According to ML-r2SCAN+rVV10 with HSE06 band edges, an In-on-Al antisite (InAl) in ordered AgIn0.5Al0.5Se2 (I-4) (in the growth limit that most favours this defect) (remark: further charges may be stable) has a formation energy (EF = Eg/2) of 0.04 eV.

According to an ML model of the study of a defect (r2SCAN, against HSE06's band edges), the H interstitial (H_i) in ZnCsP3O9 (R3) (remark: further charges may be stable) has an E_form (mid-gap Fermi level, growth conditions favoring the defect) of 1.37 eV.

According to ML-r2SCAN with HSE06 band edges, a native Pb interstitial (Pb_i) in PuPbNa2S4 (P2/m) (in the growth limit that most favours this defect) (remark: further charges may be stable) has a formation energy (EF = Eg/2) of 1.47 eV.

According to an ML model of the study of a defect (r2SCAN+rVV10, against HSE06's band edges), interstitial Au in GaAl5Sb2As4 (P-4m2) (remark: further charges may be stable) has an E_form (mid-gap Fermi level, growth conditions favoring the defect) of 1.56 eV.

According to ML-r2SCAN+rVV10 with HSE06 band edges, a substitutional In impurity at the Zn site (InZn) in ZnSe (F-43m) (in the growth limit that most favours this defect) (remark: further charges may be stable) has a formation energy (EF = Eg/2) of 0.06 eV.

According to ML-r2SCAN with HSE06 band edges, Cu on Zn's site in ZnHfO3 (R-3) (in the growth that favours it most) (remark: further charges may be stable) has a formation energy (EF = Eg/2) of 0.51 eV.

At the ML-r2SCAN with HSE06 band edges level, a substitutional As impurity at the O site (AsO) in Al14Mg3O24 (Cm) (in the growth limit that most favours this defect) (remark: further charges may be stable) shows a formation energy (EF = Eg/2) of 3.52 eV.

According to ML-r2SCAN with HSE06 band edges, Li on Sc's site in ScNbO4 (P2/c) (in the growth that favours it most) (remark: further charges may be stable) has a formation energy (EF = Eg/2) of 0.95 eV.

At the ML-r2SCAN with HSE06 band edges level, interstitial Se in Hf2N2Se (Immm) (in the growth that favours it most) (remark: further charges may be stable) shows a formation energy (EF = Eg/2) of 1.78 eV.

At the ML-r2SCAN with HSE06 band edges level, O vacancy in RaP2O6 (C2/c) (in the growth that favours it most) (remark: further charges may be stable) shows a formation energy (EF = Eg/2) of 1.11 eV.

At the ML-r2SCAN with HSE06 band edges level, W on Sb's site in BiSnSbO6 (P-31c) (in the growth that favours it most) (remark: further charges may be stable) shows a formation energy (EF = Eg/2) of 0.86 eV.

At the ML-r2SCAN+rVV10 with HSE06 band edges level, a missing S atom (VS) in BiSbS3 (R3m) (in the growth limit that most favours this defect) (remark: further charges may be stable) shows a formation energy (EF = Eg/2) of 0.34 eV.

At the ML-r2SCAN with HSE06 band edges level, a missing O atom (Va_O) in scheelite VSmO4 (in the growth limit that most favours this defect) (remark: further charges may be stable) shows a formation energy (EF = Eg/2) of 0.00 eV.

At the ML-r2SCAN with HSE06 band edges level, a missing P atom (VP) in MgGeAsP (Cc) (in the growth limit that most favours this defect) (remark: further charges may be stable) shows a formation energy (EF = Eg/2) of 2.20 eV.

At the ML-r2SCAN with HSE06 band edges level, As on Se's site in BiAl2Se4 (P4/nnc) (in the growth that favours it most) (remark: further charges may be stable) shows a formation energy (EF = Eg/2) of 0.60 eV.

At the ML-r2SCAN+rVV10 with HSE06 band edges level, a substitutional S impurity at the Se site (SSe) in InSiSe3 (P-31m) (in the growth limit that most favours this defect) (remark: further charges may be stable) shows a formation energy (EF = Eg/2) of 0.08 eV.

At the ML model of the study of a defect (r2SCAN+rVV10, against HSE06's band edges) level, the H interstitial (H_i) in CdCu2GeTe2Se2 (C2) (remark: further charges may be stable) shows an E_form (mid-gap Fermi level, growth conditions favoring the defect) of 1.67 eV.

According to ML-r2SCAN+rVV10 with HSE06 band edges, Te on Se's site in Ga2TeSe2 (I41md) (in the growth that favours it most) (remark: further charges may be stable) has a formation energy (EF = Eg/2) of 0.12 eV.

According to ML-r2SCAN+rVV10 with HSE06 band edges, Li on Hg's site in MgHg2Se3 (Imm2) (in the growth that favours it most) (remark: further charges may be stable) has a formation energy (EF = Eg/2) of 0.37 eV.

At the ML-r2SCAN+rVV10 with HSE06 band edges level, a substitutional N impurity at the Sb site (NSb) in ordered AlSb0.5As0.5 (I-42d) (in the growth limit that most favours this defect) (remark: further charges may be stable) shows a formation energy (EF = Eg/2) of 2.46 eV.

According to an ML model of the study of a defect (r2SCAN, against HSE06's band edges), interstitial H in Na2Cu2MgZnTe4 (P21/m) (remark: further charges may be stable) has an E_form (mid-gap Fermi level, growth conditions favoring the defect) of 1.26 eV.

At the ML-r2SCAN+rVV10 with HSE06 band edges level, a substitutional Al impurity at the Sn site (AlSn) in Sn3Ag6Cd3Be2S4O6 (Cm) (in the growth limit that most favours this defect) (remark: further charges may be stable) shows a formation energy (EF = Eg/2) of 2.69 eV.

At the ML-r2SCAN with HSE06 band edges level, the H interstitial (H_i) in TaRhSr4O8 (Cmmm) (in the growth limit that most favours this defect) (remark: further charges may be stable) shows a formation energy (EF = Eg/2) of 1.38 eV.

According to ML-r2SCAN with HSE06 band edges, a substitutional F impurity at the S site (FS) in tetragonal Cu3AsS4 (in the growth limit that most favours this defect) (remark: further charges may be stable) has a formation energy (EF = Eg/2) of 1.08 eV.